These calculated values have been blurred a little, so none is exact

## GaN, Zn atom occupying a Ga lattice site neighboring a Ge atom occupying a Ga lattice site (Zn$_{\mathrm{Ga}}$–Ge$_{\mathrm{Ga}}$)
approximate hybrid DFT (HSE06) results
pair binding energy (Ge$_{\mathrm{Ga}}^{•}$ + Zn$_{\mathrm{Ga}}$′ -> (Ge$_{\mathrm{Ga}}$–Zn$_{\mathrm{Ga}}$)$^{×}$, positive = bound): 0.52 eV

## polar orthorhombic HfO$_2$ (space group Pca2$_1$), vacant O site neighboring an Y atom occupying a Hf lattice site (Va$_{\mathrm{O}}$–Y$_{\mathrm{Hf}}$)
approximate hybrid DFT (HSE06) results
pair binding energy (Y$_{\mathrm{Hf}}$′ + Va$_{\mathrm{O}}$′′ -> (Y$_{\mathrm{Hf}}$–Va$_{\mathrm{O}}$)′′′, positive = bound): 0.22 eV